hexagonal Sm3CoSnS7 in P63 by ML-r2SCAN => mean electron effective mass 3 m_e
Rb2Pd3Se4 in Fddd, As on Se's site by ML-r²SCAN+rVV10 with HSE06 band edges (remark: further charges may be stable) => transition level above valence band (0/-1) 0.7 eV